{"formula": "intermetallic OsRe₄Ni₄", "sg": "I4/mmm", "xc": "ML-r²SCAN, quasi-harmonic to first order", "αV/3 at 300 K (r2SCAN) [×10⁻⁶ K⁻¹]": 7.0}
{"formula": "Y₃Si₂Sn₃Ir", "sg": "P4/mbm", "xc": "ML-DFT (r2SCAN)", "plasma energy ħω_p [eV]": 3.54}